Surrogate-model predictions for possibly hypothetical materials (not first-principles results):

[ML-r2SCAN] monoclinic AlTi₃N₅ (Pm, no. 6): shear modulus = 122 GPa
[ML-r2SCAN] tetragonal Tb₉AlNi₇Ge₉ (P4/mmm, no. 123): shear modulus = 57 GPa
[ML-r2SCAN] trigonal MgPtF₆ (P3̄1c, no. 163) (remark: without LO-TO splitting): highest zone-center phonon frequency = 646 cm⁻¹
[ML-HSE06] tetragonal Ga₂SiS (I4̄2d, no. 122): estimated band gap = 2.09 eV
[ML-r²SCAN+rVV10] bcc Li(110) deposited on marcasite-type NiSb₂(010) (remark: this method failed a lab check): work of separation = 1.89 J/m²
[ML-RPBE] orthorhombic CaTaMn(121) (Imma, no. 74): adsorption energy of O by RPBE = -2.68 eV
[ML-r2SCAN] tetragonal AlFeNi₂₈Ge₂ (P4/nmm, no. 129): formation energy = -0.11 eV per atom
[ML-r²SCAN+rVV10 with HSE06 band edges] Sb(0001)–monolayer GeSe interface (remark: this method failed a lab check): electron barrier = 1.05 eV
[ML-r²SCAN+rVV10] Y8ZnGe3Te4 (R-3m): shear modulus = 41.1 GPa
[ML-RPBE] monoclinic Ni₁₃P₂(100) (P2₁/c, no. 14): work function = 4.64 eV
[ML-r²SCAN+rVV10] monoclinic Rb₃ErO₃ (C2/m, no. 12): shear modulus = 12.8 GPa
[ML-r2SCAN] triclinic Tl₂IrBr₂F₄ (P1̄, no. 2): hole mass = 3.4 m_e
[ML-r²SCAN+rVV10] orthorhombic SrGeSe₂ (Pmc2₁, no. 26), temp. 300 K: isotopically pure lattice thermal conductivity = 2.24 W/(m K)
[ML-r²SCAN+rVV10] cubic ZrC(100) deposited on cubic Mo₃Si(100), fit 3 (remark: this method failed a lab check): work of separation = 3.03 J/m²
[an ML model of a learned potential] a-Y₂O₃-Ta₂O₅-MgO-SiO₂ (molar ratio 28.6:21.8:34.6:15): density = 5.61 g/cm³
[ML-r2SCAN] orthorhombic RbBaFeBi₅ (C222₁, no. 20): formation energy = -0.32 eV per atom